According to ML-r2SCAN+rVV10, a neutral Tl vacancy in LiTlI4 (I4mm) (Tl-rich) has a defect formation energy of 2.09 eV.

According to ML-r²SCAN, a neutral vanadium vacancy defect in VTc₂Ga (Fm-3m, no. 225) (μ_V at the V-rich limit) has a defect formation energy of 2.89 eV.

According to ML-r²SCAN, a neutral Al vacancy defect in AlV₄Se₈ (F-43m, no. 216) (μ_Al at the Al-rich limit) has a defect formation energy of 2.99 eV.

According to ML-r²SCAN, a neutral N vacancy defect in HfMoSi₂N₅ (R3m, no. 160) (μ_N at the N-rich limit) has a defect formation energy of 3.25 eV.

At the ML-r²SCAN level, a neutral Pt vacancy in Sc6Pt2C (P21/c) (Pt-rich) shows a defect formation energy of 3.84 eV.

At the ML-r²SCAN level, a neutral As vacancy in La5As3 (I4/mcm) (As-rich) shows a defect formation energy of 4.14 eV.

According to ML-r²SCAN, a neutral Ga vacancy defect in Hf₁₉Ru₂₅Ga₁₁ (I4, no. 79) (μ_Ga at the Ga-rich limit) has a defect formation energy of 2.94 eV.

At the ML-r2SCAN+rVV10 level, a neutral Te vacancy in LiSbTe2 (R-3m) (Te-rich) shows a defect formation energy of 1.70 eV.

At the ML-r²SCAN level, a neutral Sb vacancy defect in LiSbSe₂ (I4₁/amd, no. 141) (μ_Sb at the Sb-rich limit) shows a defect formation energy of 0.88 eV.

At the ML-r²SCAN level, a neutral N vacancy defect in Hf₃AsN (Cmcm, no. 63) (μ_N at the N-rich limit) shows a defect formation energy of 3.82 eV.

According to ML-r²SCAN, a neutral P vacancy in CrP2 (Cmc21) (P-rich) has a defect formation energy of 2.56 eV.

According to ML-r²SCAN, a neutral O vacancy defect in digold trioxide (Fdd2, no. 43) (μ_O at the O-rich limit) has a defect formation energy of 1.51 eV.

According to ML-r²SCAN, a neutral Zr vacancy defect in Zr₆In₂C (P4/mmm, no. 123) (μ_Zr at the Zr-rich limit) has a defect formation energy of 2.03 eV.

According to ML-r²SCAN, a neutral Te vacancy defect in CdInSbTe (R3m, no. 160) (μ_Te at the Te-rich limit) has a defect formation energy of 2.54 eV.

At the ML-r²SCAN level, a neutral Te vacancy defect in Cr₂(TeO₃)₃ (P-3c1, no. 165) (μ_Te at the Te-rich limit) shows a defect formation energy of 3.33 eV.

According to ML-r²SCAN, a neutral Nb vacancy defect in BiNbSe (C2/m, no. 12) (μ_Nb at the Nb-rich limit) has a defect formation energy of 1.52 eV.

At the ML-r²SCAN level, a neutral Ir vacancy in MnIrGe2 (Cmcm) (Ir-rich) shows a defect formation energy of 1.21 eV.

According to ML-r2SCAN+U, a neutral Co vacancy defect in double perovskite Sr₂CoTeO₆ (μ_Co at the Co-rich limit) has a defect formation energy of 4.31 eV.

At the ML-r²SCAN level, a neutral Zr vacancy defect in ZrRu₄B₄ (P4₂/n, no. 86) (μ_Zr at the Zr-rich limit) shows a defect formation energy of 4.71 eV.

According to ML-r2SCAN+rVV10, a neutral Ag vacancy defect in Ti₂Cd₂Ag₇AsS₁₁ (P-1, no. 2) (μ_Ag at the Ag-rich limit) has a defect formation energy of 0.64 eV.

At the ML-r2SCAN+rVV10 level, a neutral S vacancy in Ge13Te10S3 (R3) (S-rich) shows a defect formation energy of 2.05 eV.

At the ML-r2SCAN+rVV10 level, a neutral S vacancy in CaAsS3 (C2/m) (S-rich) shows a defect formation energy of 0.66 eV.

At the ML-r2SCAN+U level, a neutral vanadium vacancy defect in V₃O(PO₄)₃ (Cm, no. 8) (μ_V at the V-rich limit) shows a defect formation energy of 8.32 eV.

At the ML-r²SCAN level, a neutral S vacancy defect in TiCr₂Ag₂S₄O₂ (P-3, no. 147) (μ_S at the S-rich limit) shows a defect formation energy of 1.88 eV.

According to ML-r²SCAN, a neutral O vacancy in ZnP2O6 (Pmna) (O-rich) has a defect formation energy of 4.02 eV.

At the ML-r2SCAN+rVV10 level, a neutral S vacancy defect in InPS₃ (Pnma, no. 62) (μ_S at the S-rich limit) shows a defect formation energy of 1.27 eV.

At the ML-r²SCAN level, a neutral Ba vacancy defect in tetragonal dibarium magnesium disilicate (μ_Ba at the Ba-rich limit) shows a defect formation energy of 11.22 eV.

According to ML-r²SCAN, a neutral F vacancy in Sn3(AsO4)F3 (R3) (F-rich) has a defect formation energy of 4.13 eV.

According to ML-r²SCAN, a neutral Al vacancy in Al5Sb3Se3 (Pmm2) (Al-rich) has a defect formation energy of 2.46 eV.

According to ML-r²SCAN, a neutral Zr vacancy defect in Zr₄Pd₃CuHg₄ (P-43m, no. 215) (μ_Zr at the Zr-rich limit) has a defect formation energy of 1.41 eV.

According to ML-r2SCAN+U, a neutral Ti vacancy defect in Ti₄VS₆O (Pccn, no. 56) (μ_Ti at the Ti-rich limit) has a defect formation energy of 3.06 eV.

At the ML-r²SCAN level, a neutral Ru vacancy in Cu2Au6Ru (Fmmm) (Ru-rich) shows a defect formation energy of 0.20 eV.